{"formula": "glassy Ge13Sb22Se56Te9", "xc": "ML-r²SCAN", "remark": "a learned potential made the glass", "ε(0)": 17}
{"formula": "glassy Al0.58Ti0.22Hf0.2O1.71", "xc": "ML-r²SCAN", "remark": "a learned potential made the glass", "ε(0)": 14}